Q: What does ML-r2SCAN+rVV10 give for amorphous Mo59Si20N14Ta7 (ρ = 2.788 g/cm³) (remark: a learned potential made the glass)?
A: The modulus of elasticity is 260 GPa.

Task: estimate the ML-r2SCAN+rVV10 result for amorphous S59Y29As12 (remark: a learned potential made the glass).
Answer: modulus of elasticity 49.5 GPa

Q: What does ML-r2SCAN+rVV10 give for amorphous La0.86Na0.14O0.54N0.54 (remark: a learned potential made the glass)?
A: The modulus of elasticity is 59 GPa.

Task: estimate the ML-r2SCAN+rVV10 result for amorphous Te68Sb18As14 (remark: a learned potential made the glass).
Answer: modulus of elasticity 20.5 GPa

Task: estimate the ML-r²SCAN result for amorphous Y27Ti26Si24Zr23 (remark: a learned potential made the glass; the modulus is about 15% above a fully relaxed glass's).
Answer: modulus of elasticity 85 GPa

Task: estimate the ML-r2SCAN+rVV10 result for amorphous TiO2/Bi2O3-doped ZrO2 (11.8 mol% TiO2 and 7 mol% Bi2O3) (remark: a learned potential made the glass).
Answer: modulus of elasticity 124 GPa

Task: estimate the ML-r2SCAN+rVV10 result for amorphous TeO2-HfO2 (48 mol% HfO2, balance TeO2) (remark: a learned potential made the glass).
Answer: modulus of elasticity 70 GPa

Task: estimate the ML-r2SCAN+rVV10 result for amorphous In2O3-SnO2-WO3-Ga2O3 (molar ratio 29:42.8:19.3:9) (remark: a learned potential made the glass).
Answer: modulus of elasticity 104 GPa

Task: estimate the ML-r²SCAN result for amorphous Fe61Co28B11 (remark: a learned potential made the glass; the modulus is about 15% above a fully relaxed glass's).
Answer: modulus of elasticity 160 GPa

Q: What does ML-r2SCAN+rVV10 give for amorphous Sb60Se27Nb13 (remark: a learned potential made the glass)?
A: The modulus of elasticity is 32.9 GPa.

Task: estimate the ML-r2SCAN+rVV10 result for amorphous Se49La39In12 (remark: a learned potential made the glass).
Answer: modulus of elasticity 45.0 GPa

Q: What does ML-r2SCAN+rVV10 give for amorphous Zn51W33C16 oxide (remark: a learned potential made the glass)?
A: The modulus of elasticity is 51.8 GPa.

Q: What does ML-r2SCAN+rVV10 give for amorphous Si92Ni8 oxynitride with 64% N (remark: a learned potential made the glass)?
A: The modulus of elasticity is 190 GPa.

Task: estimate the ML-r²SCAN result for amorphous Fe85P11Ta4 (remark: a learned potential made the glass; the modulus is about 15% above a fully relaxed glass's).
Answer: modulus of elasticity 148 GPa

Q: What does ML-r2SCAN+rVV10 give for amorphous Sn52In48 oxide (remark: a learned potential made the glass)?
A: The modulus of elasticity is 119 GPa.

Task: estimate the ML-r2SCAN+rVV10 result for amorphous S97Si3 (remark: a learned potential made the glass).
Answer: modulus of elasticity 10.6 GPa

Task: estimate the ML-r2SCAN+rVV10 result for amorphous Si47W44H9 (ρ = 2.248 g/cm³) (remark: a learned potential made the glass).
Answer: modulus of elasticity 187 GPa

Task: estimate the ML-r2SCAN+rVV10 result for amorphous Al2O3-ZnO-SnO2 (molar ratio 37.9:38.6:23.4) (remark: a learned potential made the glass).
Answer: modulus of elasticity 133 GPa

Task: estimate the ML-r2SCAN+rVV10 result for amorphous S76Ge20Te4 (remark: a learned potential made the glass).
Answer: modulus of elasticity 11.9 GPa

Task: estimate the ML-r2SCAN+rVV10 result for amorphous HfO2-TiO2-Ta2O5 (molar ratio 72.7:20.3:7) (remark: a learned potential made the glass).
Answer: modulus of elasticity 138 GPa

Q: What does ML-r2SCAN+rVV10 give for amorphous Si0.45H0.55 (ρ = 2.090 g/cm³) (remark: a learned potential made the glass)?
A: The modulus of elasticity is 75 GPa.

Task: estimate the ML-r2SCAN+rVV10 result for amorphous Al77La21Ti2 oxide (remark: a learned potential made the glass).
Answer: modulus of elasticity 120 GPa

Task: estimate the ML-r2SCAN+rVV10 result for amorphous Ta2O5-Na2O-HfO2-Nb2O5 (molar ratio 57.4:24.1:14.8:3.7) (remark: a learned potential made the glass).
Answer: modulus of elasticity 79 GPa

Task: estimate the ML-r2SCAN+rVV10 result for amorphous Nb2O5-Lu2O3-Al2O3 (molar ratio 54:29:17) (remark: a learned potential made the glass).
Answer: modulus of elasticity 92 GPa